Predictions of a model fitted to DFT for real and hypothetical materials.

With ML-HSE06, we obtain for the (10-11) surface of SrAs2O6 in P-31m (from the bulk band edges) an ionization potential of 8.9 eV.